ML estimates for materials that may not exist.

ML-r2SCAN predicts that orthorhombic LaLuO3 has a hole mass of 1.8 m_e. ML-r2SCAN+rVV10 predicts that As2 Ge1 In4 Te1 in I-42m, #121 has a hole mass of 0.4 m_e. ML-r2SCAN+rVV10 predicts that Cu2SnCl6 in P21/c has a hole mass of 9 m_e. ML-r2SCAN predicts that O9 Ru1 S3 in Cc, #9 has a hole mass of 11 m_e.